Surrogate-model predictions

| Formula | Space group | Case | Method | Result |
|---|---|---|---|---|
| 4H-SiC | P63mc, No. 186 | As-for-C substitution paired with a Ca-for-Si substitution | ML-estimated hybrid DFT (HSE06) | Eb (As_C• + Ca_Si′′ → (As_C-Ca_Si)′, energy cost of separating the pair) 0.95 eV |
| monoclinic HfO2 | P21/c, No. 14 | Li-for-Hf substitution paired with a Sn-for-Hf substitution | estimated hybrid DFT (HSE06) | Eb (Li_Hf′′′ + Sn_Hf× → (Li_Hf-Sn_Hf)′′′, energy cost of separating the pair) 0.17 eV |
| theta-Al2O3 | - | Ca-for-Al substitution paired with an Y-for-Al substitution | ML-hybrid DFT (HSE06) | Eb (Ca_Al• + Y_Al× → (Ca_Al-Y_Al)•, energy cost of separating the pair) 0.22 eV |